Estimates, from a fitted model

# ML-estimated band gap [electron-volts]; ML-estimated highest zone-centre phonon frequency [cm⁻¹]
zirconium silver selenide (ZrAg2Se3), 0.93 232
silver gallium indium selenide (AgGa0.56In0.44Se2), 1.53 250
Li0.6K0.4PrO2, 4.75 562
Nd3Ge2H3O7, 4.03 1804
Ba9Hf3Sn2O19, 4.19 675
rubidium europium tin selenide (RbEuSnSe4), 1.26 248
BaS4Co2Ge, 1.29 407
zinc cadmium telluride (Zn0.93Cd0.07Te), 2.21 189